formula, space group, system, functional, remark, result
a-Co₀.₆₅Y₀.₂₁Si₀.₀₈B₀.₀₆, -, -, ML-r2SCAN, a learned potential made the glass, average bond distance 2.702 Å
TiP2O6, Fdd2, -, ML-r2SCAN and r2SCAN+rVV10, -, ionic permittivity 4.22
Mn₂La₂O₇, Fd3̄m, -, ML-r2SCAN+U, -, rate of change of the band gap with pressure 28 meV/GPa
PbSe₂Cl₁₀(1 0 0) surface, C2/c, from the bulk band edges, ML-r2SCAN+rVV10, -, EA 4.60 eV